Learned estimates of DFT results for known or invented materials

FrMg(BF4)3 in P1 by ML-r2SCAN meta-GGA → predicted E_gap 7.71 eV
(11-20) RbPuBr6 surface in R-3, no. 148 by an ML model of the study of adsorption in HSE06+D4 (starting from r2SCAN's structures) → energy of adsorption of hydrogen from D4-corrected HSE06 -0.20 eV